CoNa₂O₃ (C2/m) | ML-r2SCAN+U | average linear thermal expansion coefficient at room temperature 14 10⁻⁶/K